Machine-learning estimates, not calculations

compound	method	remark	result
Ba$_2$PCl (10$\bar{1}$4)/TiO$_2$ (100) (P4$_2$/mnm) interface	ML-predicted r2SCAN+rVV10	-	work per unit area to separate the interface into two free surfaces 0.87 J/m²
SrMg$_2$N$_2$ (10$\bar{1}$1)/tetragonal ZrO$_2$ (100) interface	ML-predicted r2SCAN+rVV10	-	work per unit area to separate the interface into two free surfaces 1.81 J/m²
Pd$_3$Te$_2$ (010)/PdAs$_2$ (110) interface	ML-predicted r2SCAN+rVV10	-	work per unit area to separate the interface into two free surfaces 1.56 J/m²
P63/mcm Zr5Ge3(10-10) on Pm-3m TlBr(110)	ML-predicted r2SCAN+rVV10	this method failed a lab check: work of separation	work per unit area to separate the interface into two free surfaces 1.64 J/m²
Sr (001) bonded to anti-CdI2-type Nb$_2$C (01$\bar{1}$2)	ML-predicted r2SCAN+rVV10	this method has passed no lab check, and failed one on pairs that react	reversible work per unit area to separate the interface into two free surfaces 1.48 J/m²
Cu$_2$GeTe$_3$ (010)/Nb$_2$Se (100) interface	ML-predicted r2SCAN+rVV10	-	work per unit area to separate the interface into two free surfaces 1.24 J/m²
I-4 Ni3P(100) on C2/c Li3TaO4(001)	ML-predicted r2SCAN+rVV10	this method failed a lab check: work of separation	work per unit area to separate the interface into two free surfaces 1.33 J/m²
I4/mmm Ba2HfS4(101) on P4mm BaTiO3(100)	ML-predicted r2SCAN+rVV10	-	work per unit area to separate the interface into two free surfaces 0.84 J/m²
Pbcn FeAl3Si2(001) on I-43m Ca4Al6O13(100)	ML-predicted r2SCAN+rVV10	this method failed a lab check: work of separation	work per unit area to separate the interface into two free surfaces 1.4 J/m²
RbNdSe$_2$ (10$\bar{1}$4)/FeAs$_2$ (010) interface	ML-predicted r2SCAN+rVV10	-	work per unit area to separate the interface into two free surfaces 0.4 J/m²
Na$_2$Se (111)/SrAs (10$\bar{1}$0) interface	ML-predicted r2SCAN+rVV10	-	work per unit area to separate the interface into two free surfaces 0.57 J/m²
Li$_2$PdO$_2$ (001)/GaP (110) interface	ML-predicted r2SCAN+rVV10	-	work per unit area to separate the interface into two free surfaces 0.57 J/m²
P63/mmc Ru(10-11) on Pnma HfSi(110)	ML-predicted r2SCAN+rVV10	-	work per unit area to separate the interface into two free surfaces 4.61 J/m²
Hf$_2$Si (211)/Pb (110) interface	ML-predicted r2SCAN+rVV10	-	work per unit area to separate the interface into two free surfaces 2.05 J/m²
Ti$_3$AlC (100)/CaPtO$_3$ (110) interface	ML-predicted r2SCAN+rVV10	this method failed a lab check: work of separation	work per unit area to separate the interface into two free surfaces 5.42 J/m²
WC (10$\bar{1}$0)/SrMg (100) interface	ML-predicted r2SCAN+rVV10	-	work per unit area to separate the interface into two free surfaces 2.81 J/m²
TiAl (101) bonded to N-ended TaN (10$\bar{1}$2) (tungsten carbide type)	ML-predicted r2SCAN+rVV10	this method has passed no lab check, and failed one on pairs that react	reversible work per unit area to separate the interface into two free surfaces 3.89 J/m²
I4/mmm HfH2(112) on P63/mmc K3P(0001)	ML-predicted r2SCAN+rVV10	this method failed a lab check: work of separation	work per unit area to separate the interface into two free surfaces 0.99 J/m²
Y$_5$Si$_3$ (10$\bar{1}$0)/Re (10$\bar{1}$1) interface	ML-predicted r2SCAN+rVV10	-	work per unit area to separate the interface into two free surfaces 4.45 J/m²
Fm-3m TaC(100) on P42/mnm MgF2(100)	ML-predicted r2SCAN+rVV10	this method failed a lab check: work of separation	work per unit area to separate the interface into two free surfaces 0.53 J/m²
CoSn (0001)/Co$_2$MnAl (111) interface	ML-predicted r2SCAN+rVV10	-	work per unit area to separate the interface into two free surfaces 4.36 J/m²
MoB$_2$ (10$\bar{1}$4)/TaGe$_2$ (10$\bar{1}$1) interface	ML-predicted r2SCAN+rVV10	-	work per unit area to separate the interface into two free surfaces 2.72 J/m²
Pm-3m CoGa(111) on Pm-3n W(111)	ML-predicted r2SCAN+rVV10	-	work per unit area to separate the interface into two free surfaces 6.4 J/m²
Fd-3m LiGa(110) on Fd-3m MgRh2O4(110)	ML-predicted r2SCAN+rVV10	this method failed a lab check: work of separation	work per unit area to separate the interface into two free surfaces 3.4 J/m²